A fitted model's guesses for materials that may not exist:

1. amorphous Hf0.63Zr0.16Al0.15Sc0.06Ox: ML-r2SCAN+rVV10 (remark: a learned potential made the glass) Young's modulus 149 GPa
2. amorphous B42Si33Mg25 oxide: ML-r2SCAN+rVV10 (remark: a learned potential made the glass) Young's modulus 60 GPa